Estimated by a model fitted to DFT

Formula; Case; Method; Remark; Result
w-AlN; complex of the Cl_i defect and substitutional Si on the Al site at nearest-neighbour separation; surrogate HSE06; -; association energy for Si_Al(+1) + Cl_i(0) → Si_Al–Cl_i(+1) 0.29 eV
rutile SnO2; N_O-H_i pair; ML-predicted HSE06; -; binding energy for N_O(0) + H_i(+1) → N_O–H_i(+1) 0.11 eV
bixbyite In2O3; substitutional B on the In site paired with Mo substituting for In at nearest-neighbour distance; ML-estimated HSE06; -; Fermi-level-dependent binding energy at the host's own trapped hole's level 0.1 eV
θ-Al2O3; nearest-neighbour configuration of the O monovacancy and a single Cu atom replacing Al; ML-predicted HSE06; shallow levels aren't counted; position of the -1/-2 level above the VBM 4.69 eV